Calculated results with some random noise added

AlN, S–N defect pair ($\mathrm{S_{N}}$–$\mathrm{N_{i}}$) | approximate HSE06 hybrid DFT (remark: the host may rearrange around S_N–N_i(+2)) | transition level above valence band (+2/+1): 1.54 eV
Si, Sb–Si defect pair ($\mathrm{Sb_{Si}}$–$\mathrm{Si_{i}}$) | approximate HSE06 hybrid DFT (remark: Sb_Si–Si_i(+1) is lower with its parts further apart) | transition level above valence band (+1/0): 1 eV
GaAs, O–Si defect pair ($\mathrm{O_{As}}$–$\mathrm{Si_{Ga}}$) | approximate HSE06 hybrid DFT | transition level above valence band (+2/0): 0.38 eV
2H-WSe$_{2}$ (P6$_{3}$/mmc), vacancy–vacancy defect pair ($\mathrm{Va_{Se}}$–$\mathrm{Va_{Se}}$) | approximate HSE06 hybrid DFT | transition level above valence band (0/-1): 0.65 eV